Values estimated by a neural network for materials that may not exist (not simulated directly)

We ran ML-r2SCAN meta-GGA on tetragonal Sr2Ni3RhGa4 [P-4m2, No. 115] and found that its DOS at the Fermi level is 0.46 per eV per atom.
When triclinic Mg2AlCuPdO8 [P1, No. 1] is calculated with ML-r2SCAN meta-GGA, the m_h* (DOS) is 6 mₑ.